ML estimates (not calculations)

Crystal  Symmetry  System  Method  Remark  Result
Rb$_{2}$In$_{2}$Si$_{4}$Se$_{10}$O$_{3}$  P$\bar{1}$, #2  -  ML-r2SCAN+rVV10  -  hole effective mass m$_{h}$* 2.74 m_e
Sc2AlTe4  Cmcm  -  ML-r2SCAN+rVV10  -  intraband plasma frequency 1.79 eV
Sr$_{2}$CoPtN  P4/mmm, #123  -  ML-r2SCAN, quasi-harmonic to first order  -  r²SCAN orientation-averaged coefficient of linear thermal expansion at 300 K 11.3 ppm/°C
InAs$_{1-x}$Sb$_{x}$ (x = 0.125)/In$_{0.1875}$Al$_{0.5625}$Ga$_{0.25}$As interface grown on Zn$_{0.125}$Cd$_{0.875}$Se(001)  -  -  ML-HSE06+SOC  this method failed a lab check  valence band discontinuity ΔE$_{v}$ (positive if higher in InAs$_{0.875}$Sb$_{0.125}$) 0.30 eV
amorphous AsTe (atomic ratio As:Te = 61:39)  -  -  ML-r²SCAN  a learned potential made the glass  static relative permittivity ε$_{r}$ 23.1
two-layer LuGeTe slab  -  -  ML-r2SCAN+rVV10  this method failed a lab check  work of separation W$_{sep}$ 0.379 J/m²
CaHfN$_{2}$  P4/nmm, #129  -  ML-G0W0 with spin-orbit coupling  -  estimated band gap 2.58 eV
SiBCSb  P3m1, #156  H interstitial defect (H$_{i}$)  an ML model of the study of a defect (r2SCAN, against HSE06's band edges)  further charges may be stable  E$_{f}$(defect) at E$_{F}$ = (E$_{V}$ + E$_{C}$)/2 for the most favorable chemical potentials 1.79 eV